Estimated by a model fitted to DFT

1. TiO2 (I41/amd), -4 state of vacancy-assisted Fe on Ti sites (with V_Ti), anatase: ML-predicted r2SCAN kinetic barrier to long-range diffusion 2.22 eV
2. ZrO2 (P42/nmc), +3 state of Ta_int, tetragonal: estimated r2SCAN migration barrier 2.2 eV
3. Ga2O3 (C2/m), O-site I with an adjacent O vacancy in the +3 charge state, β-phase: ML-predicted r2SCAN migration barrier 2.43 eV
4. InGaAs2 (P-4m2), F migration by the vacancy mechanism, ordered zinc-blende, on As's site, paired with a vacancy of As, charge +3: ML-estimated r2SCAN migration barrier 2.19 eV